According to ML-r2SCAN+U, paired P-on-W and W-on-P antisites in V5WP6O24 in P1, No. 1 (charge: 0) has an energy cost of swapping two nearby atoms of 1.6 eV.